| Compound | Space group | Method | Heat of formation [eV atom⁻¹] |
|---|---|---|---|
| lithium manganese nickel fluoride Li$_{15}$Mn$_{5}$Ni$_{4}$F$_{36}$ | No. 65 | ML-DFT-HSE06 | -2.85 |
| Ca$_{2}$MnSe$_{4}$O$_{12}$ | No. 1 | ML-DFT-r2SCAN | -1.60 |
| copper tantalum selenide CuTaSe$_{2}$ | No. 11 | ML-DFT-r2SCAN | -0.58 |
| Os4MnPd | P4/mmm | ML-DFT-r2SCAN | 0.09 |